Values estimated by a neural network for materials that may not exist (not first-principles results).

Q: What does ML-r2SCAN give for silicon tantalum oxynitride glass (Ta/(Si+Ta) = 0.15, N/(N+O) = 0.36) (remark: a learned potential made the glass)?
A: The formation energy is -2.13 eV per atom.

Task: estimate the ML-r²SCAN+D3 result for amorphous Ga19Se7Si10S64 (remark: a learned potential made the glass).
Answer: formation energy -0.47 eV per atom